Values estimated by a neural network for materials that may not exist

## Ir4Pd5 [P3m1]
ML-r2SCAN meta-GGA results
estimated E_gap: 0.00 eV